Within ML-r²SCAN+rVV10 with HSE06 band edges, Hf3AlN(001)/AlN(11-20), lattice match 2 (remark: this method failed a lab check) is found to have a φ_Bn of 2.27 eV.
Au(100)/YPO4(100) was studied in ML-r²SCAN+rVV10 with HSE06 band edges (remark: this method failed a lab check), where its φ_Bn equals 4.04 eV.
Within ML-r²SCAN+rVV10 with HSE06 band edges, Fm-3m Pt(100) on F-43m CdS(110) (remark: this method failed a lab check) is found to have a φ_Bn of 0.15 eV.
Within ML-r²SCAN+rVV10 with HSE06 band edges, Cu(111)/GdF3(01-12) (R-3c), lattice match 2 (remark: this method failed a lab check; 4f levels left out) is found to have a φ_Bn of 3.22 eV.
Within ML-r²SCAN+rVV10 with HSE06 band edges, Cmcm YGe(001) on C2/m Al2O3(100) (remark: this method failed a lab check) is found to have a φ_Bn of 1.45 eV.
Fm-3m PrH2(111) on P212121 ZnO2H2(010) was studied in ML-r²SCAN+rVV10 with HSE06 band edges (remark: this method failed a lab check; 4f levels left out), where its φ_Bn equals 0.46 eV.
Sc2C(0001)/As2Te3(001) was studied in ML-r²SCAN+rVV10 with HSE06 band edges (remark: this method failed a lab check), where its φ_Bn equals -0.01 eV.
Fe(100)/CuAlS2(101) was studied in ML-r²SCAN+rVV10 with HSE06 band edges (remark: this method failed a lab check), where its φ_Bn equals 1.61 eV.
Rh(110)/Rb2PtS2(011) was studied in ML-r²SCAN+rVV10 with HSE06 band edges (remark: this method failed a lab check), where its φ_Bn equals 0.72 eV.
Within ML-r²SCAN+rVV10 with HSE06 band edges, hexagonal La(0001)/BaO(100) (remark: this method failed a lab check) is found to have a φ_Bn of 0.01 eV.
Pt2Ge3(100)/TlAlF4(001) was studied in ML-r²SCAN+rVV10 with HSE06 band edges (remark: this method failed a lab check), where its φ_Bn equals 2.25 eV.
Within ML-r²SCAN+rVV10 with HSE06 band edges, ZrB12(100)/CaSc2O4(100) (remark: this method failed a lab check) is found to have a φ_Bn of 1.71 eV.
P63/mmc NiAs(10-10) on Ama2 Sr2GeSe4(100) was studied in ML-r²SCAN+rVV10 with HSE06 band edges (remark: this method failed a lab check), where its φ_Bn equals 1.15 eV.
Pd2Si(0001)/Ca2Si(001), lattice match 4 was studied in ML-r²SCAN+rVV10 with HSE06 band edges (remark: this method failed a lab check), where its φ_Bn equals 0.61 eV.
Within ML-r²SCAN+rVV10 with HSE06 band edges, Pm-3m PrHg(110) on Imma Ca3GeO(001) (remark: this method failed a lab check; 4f levels left out) is found to have a φ_Bn of 0.65 eV.
Ti2AlN(0001)/Al4CO4(010) was studied in ML-r²SCAN+rVV10 with HSE06 band edges (remark: this method failed a lab check), where its φ_Bn equals 1.67 eV.
Within ML-r²SCAN+rVV10 with HSE06 band edges, LaTe(100)/cubic ZnS(100) (remark: this method failed a lab check) is found to have a φ_Bn of 0.79 eV.
Within ML-r²SCAN+rVV10 with HSE06 band edges, Ag(111)/4H SiC(0001)A (remark: this method failed a lab check) is found to have a φ_Bn of 1.81 eV.
Ta(110)/ScAlO3(001) was studied in ML-r²SCAN+rVV10 with HSE06 band edges (remark: this method failed a lab check), where its φ_Bn equals 2.18 eV.
Within ML-r²SCAN+rVV10 with HSE06 band edges, Pm-3m FeNi3(100) on Pm-3m Mg3NF3(100) (remark: this method failed a lab check) is found to have a φ_Bn of 2.37 eV.
Within ML-r²SCAN+rVV10 with HSE06 band edges, Cr2AlC(0001)/KYS2(0001) (remark: this method failed a lab check) is found to have a φ_Bn of 2.95 eV.
Within ML-r²SCAN+rVV10 with HSE06 band edges, P-62m Pd2Si(10-10) on P2/c InNbO4(010) (remark: this method failed a lab check) is found to have a φ_Bn of 1.09 eV.
P63/mmc Tm(0001) on Fm-3m MgS(100) was studied in ML-r²SCAN+rVV10 with HSE06 band edges (remark: this method failed a lab check; 4f levels left out), where its φ_Bn equals 0.39 eV.
NbAs2(20-1)/La2SiO5(010), lattice match 2 was studied in ML-r²SCAN+rVV10 with HSE06 band edges (remark: this method failed a lab check), where its φ_Bn equals 3.09 eV.